ML-r2SCAN meta-GGA gives the dilute limit of Ti doping in gold a solution energy E_sol (elemental solute reference) of -1.16 eV.
ML-r2SCAN meta-GGA predicts that the dilute limit of Ga doping in hcp molybdenum has a solution energy E_sol (elemental solute reference) of -0.27 eV.
ML-r2SCAN meta-GGA gives a dilute Sr solute in Li (Im-3m) a solution energy E_sol (elemental solute reference) of 0.93 eV.
ML-r2SCAN meta-GGA predicts that the dilute limit of Sb doping in ruthenium (P6₃/mmc) has a solution energy E_sol (elemental solute reference) of 1.01 eV.